Q: What does ML-r2SCAN with HSE06's shift give for Hf$_{0.52}$Sc$_{0.2}$Ti$_{0.14}$Y$_{0.14}$O$_{1.83}$ glass (remark: a learned potential made the glass; this method failed a lab check)?
A: The predicted Tauc bandgap E$_{g}$ is 4.46 eV.

Q: What does ML-r2SCAN with HSE06's shift give for Ta$_{0.61}$Y$_{0.3}$La$_{0.09}$O$_{2.11}$ glass (remark: a learned potential made the glass; this method failed a lab check)?
A: The predicted Tauc bandgap E$_{g}$ is 4.91 eV.

Q: What does ML-r2SCAN with HSE06's shift give for Bi$_{0.58}$Al$_{0.42}$O$_{1.5}$ glass (remark: a learned potential made the glass; this method failed a lab check)?
A: The predicted Tauc bandgap E$_{g}$ is 3.45 eV.

Task: estimate the ML-r2SCAN with HSE06's shift result for Nb$_{0.46}$La$_{0.4}$Ti$_{0.14}$O$_{2.03}$ glass (remark: a learned potential made the glass; this method failed a lab check).
Answer: predicted Tauc bandgap E$_{g}$ 4.49 eV

Task: estimate the ML-r2SCAN with HSE06's shift result for amorphous Nb42Te49S9 (remark: a learned potential made the glass; this method failed a lab check).
Answer: predicted Tauc bandgap E$_{g}$ 1.57 eV

Task: estimate the ML-r2SCAN with HSE06's shift result for Y$_{0.74}$La$_{0.26}$O$_{1.5}$ glass (remark: a learned potential made the glass; this method failed a lab check).
Answer: predicted Tauc bandgap E$_{g}$ 5.14 eV

Q: What does ML-r2SCAN with HSE06's shift give for Ge$_{0.3}$Te$_{0.05}$Se$_{0.65}$ glass (remark: a learned potential made the glass; this method failed a lab check)?
A: The predicted Tauc bandgap E$_{g}$ is 1.55 eV.

Task: estimate the ML-r2SCAN with HSE06's shift result for amorphous Zr56Si33La11 oxide (remark: a learned potential made the glass; this method failed a lab check).
Answer: predicted Tauc bandgap E$_{g}$ 5.44 eV

Task: estimate the ML-r2SCAN with HSE06's shift result for Si$_{0.7}$La$_{0.22}$In$_{0.08}$O$_{1.85}$ glass (remark: a learned potential made the glass; this method failed a lab check).
Answer: predicted Tauc bandgap E$_{g}$ 6.13 eV

Task: estimate the ML-r2SCAN with HSE06's shift result for (SnO₂)₀.₄₉₂(GeO₂)₀.₃₀₄(WO₃)₀.₁₅₇(Ga₂O₃)₀.₀₄₇ glass (remark: a learned potential made the glass; this method failed a lab check).
Answer: predicted Tauc bandgap E$_{g}$ 3.51 eV

Task: estimate the ML-r2SCAN with HSE06's shift result for hafnium aluminum oxynitride glass (Al/(Hf+Al) = 0.36, N/(N+O) = 0.49) (remark: a learned potential made the glass; this method failed a lab check).
Answer: predicted Tauc bandgap E$_{g}$ 3.52 eV

Q: What does ML-r2SCAN with HSE06's shift give for Si$_{0.52}$Zn$_{0.48}$O$_{1.52}$ glass (remark: a learned potential made the glass; this method failed a lab check)?
A: The predicted Tauc bandgap E$_{g}$ is 4.16 eV.

Task: estimate the ML-r2SCAN with HSE06's shift result for hafnium barium silicon boron oxynitride glass (Ba/(Hf+Ba+Si+B) = 0.26, Si/(Hf+Ba+Si+B) = 0.18, B/(Hf+Ba+Si+B) = 0.07, N/(N+O) = 0.34) (remark: a learned potential made the glass; this method failed a lab check).
Answer: predicted Tauc bandgap E$_{g}$ 3.79 eV

Task: estimate the ML-r2SCAN with HSE06's shift result for Al$_{0.42}$Si$_{0.31}$Mg$_{0.27}$O$_{1.52}$ glass (remark: a learned potential made the glass; this method failed a lab check).
Answer: predicted Tauc bandgap E$_{g}$ 5.73 eV

Task: estimate the ML-r2SCAN with HSE06's shift result for Bi$_{0.32}$S$_{0.68}$ glass (remark: a learned potential made the glass; this method failed a lab check).
Answer: predicted Tauc bandgap E$_{g}$ 1.81 eV

Task: estimate the ML-r2SCAN with HSE06's shift result for Si$_{0.12}$S$_{0.88}$ glass (remark: a learned potential made the glass; this method failed a lab check).
Answer: predicted Tauc bandgap E$_{g}$ 2.56 eV

Q: What does ML-r2SCAN with HSE06's shift give for Ga$_{0.16}$As$_{0.04}$S$_{0.8}$ glass (remark: a learned potential made the glass; this method failed a lab check)?
A: The predicted Tauc bandgap E$_{g}$ is 2.00 eV.

Task: estimate the ML-r2SCAN with HSE06's shift result for Ga$_{0.12}$Ge$_{0.22}$Te$_{0.52}$S$_{0.14}$ glass (remark: a learned potential made the glass; this method failed a lab check).
Answer: predicted Tauc bandgap E$_{g}$ 0.68 eV

Task: estimate the ML-r2SCAN with HSE06's shift result for amorphous Sb24Ge76 (remark: a learned potential made the glass; this method failed a lab check).
Answer: predicted Tauc bandgap E$_{g}$ 0.28 eV

Task: estimate the ML-r2SCAN with HSE06's shift result for Ga$_{0.55}$Ti$_{0.45}$O$_{1.725}$ glass (remark: a learned potential made the glass; this method failed a lab check).
Answer: predicted Tauc bandgap E$_{g}$ 4.25 eV

Task: estimate the ML-r2SCAN with HSE06's shift result for Sn$_{0.03}$Ge$_{0.17}$Se$_{0.34}$S$_{0.46}$ glass (remark: a learned potential made the glass; this method failed a lab check).
Answer: predicted Tauc bandgap E$_{g}$ 1.93 eV

Task: estimate the ML-r2SCAN with HSE06's shift result for Ga$_{0.15}$Se$_{0.07}$S$_{0.78}$ glass (remark: a learned potential made the glass; this method failed a lab check).
Answer: predicted Tauc bandgap E$_{g}$ 1.90 eV

Q: What does ML-r2SCAN with HSE06's shift give for zirconium calcium oxynitride glass (Ca/(Zr+Ca) = 0.26, N/(N+O) = 0.63) (remark: a learned potential made the glass; this method failed a lab check)?
A: The predicted Tauc bandgap E$_{g}$ is 2.85 eV.

Q: What does ML-r2SCAN with HSE06's shift give for Si$_{0.57}$Zr$_{0.23}$B$_{0.2}$O$_{1.9}$ glass (remark: a learned potential made the glass; this method failed a lab check)?
A: The predicted Tauc bandgap E$_{g}$ is 5.94 eV.